Estimates, from a fitted model

# ML-estimated thermal conductivity k [W/(cm K)]; ML-estimated shear modulus [gigapascals]; ML-estimated volume per atom [Å³]
TbNaLi2P2O8: 0.0177 40.6 11.52
Rb3RhBr6: 0.0056 6.7 34.7
TmTlSb2Se5: 0.0057 17.8 27.5
KNa4Cr3S7: 0.0166 28.0 19.70
Rb2Re2S5: 0.0126 11.8 26.2
Nb3CoSe6: 0.0235 48.3 19.31
H3C3NO6: 0.0179 10.0 9.85
SrAg2SnS4: 0.0063 15.8 23.6
Na7SbS6: 0.0104 13.1 23.2
MgFe8Te6Se3: 0.0141 19.7 21.0
Ba2SeO: 0.0223 21.5 28.5
CoSbF6: 0.0209 19.1 14.26
Cu0.75Ag0.192K0.008InTe2: 0.0179 17.8 30.3
SrCuAs2O7 [P21/c]: 0.0248 32.0 13.50
CdTe0.85Se0.15: 0.0222 14.5 32.5
Li9BiTe6: 0.0089 13.8 24.3